According to ML-r2SCAN with HSE06 band edges, an oxygen interstitial in CsTiO(NO3)3 (P21) (in the growth that favours it most) (remark: further charges may be stable) has a formation energy at the VBM for charge state 0 of 2.01 eV.
According to ML-DFT (r2SCAN), Tm8N5 (P-4m2) has a R(650 nm) of 41.7 %.